Within ML-r²SCAN+rVV10 with HSE06 band edges, a native P interstitial in GaPSe2S2 [P222] (remark: further charges may be stable) is found to have a transition level above valence band (+1/0) of 1.06 eV. An As-on-Si antisite in zinc silicon arsenide (ZnSiAs2) [I-42d] was studied in ML-r²SCAN with HSE06 band edges (remark: further charges may be stable), where its transition level above valence band (+1/0) equals 1.08 eV. Within ML-r²SCAN with HSE06 band edges, a F dopant on an O site in CdMg3O4 [P-43m] (remark: further charges may be stable) is found to have a transition level above valence band (+1/0) of 3.49 eV. Interstitial Sr in Ca3SrO4 [Cmmm] was studied in ML-HSE06 (remark: further charges may be stable), where its transition level above valence band (+1/0) equals 5.01 eV. Within ML-HSE06, a S dopant on a F site in aluminium fluoride (AlF3) [R-3c] (remark: further charges may be stable) is found to have a transition level above valence band (+1/0) of 3.80 eV. Within ML-r²SCAN+rVV10 with HSE06 band edges, Al on Mg's site in Ca5MgTe6 [C2/m] (remark: further charges may be stable) is found to have a transition level above valence band (+1/0) of 1.26 eV. An In dopant on a Cd site in Cd3SeS2 [Fdd2] was studied in ML-r²SCAN+rVV10 with HSE06 band edges (remark: further charges may be stable), where its transition level above valence band (+1/0) equals 1.86 eV. Cl on O's site in Lu2HfO5 [Cmcm] was studied in ML-r²SCAN with HSE06 band edges (remark: further charges may be stable), where its transition level above valence band (+1/0) equals 4.82 eV.